Predictions of a model fitted to DFT for known or invented materials (not first-principles results)

Pt(001) on TiC(001) (rock salt structure) by ML-r2SCAN+rVV10 (remark: this method failed a lab check) => work of separation 3.59 J/m^2
RbBaVSe4 in P21/m by ML-r2SCAN+rVV10 => modulus of rigidity 9.4 GPa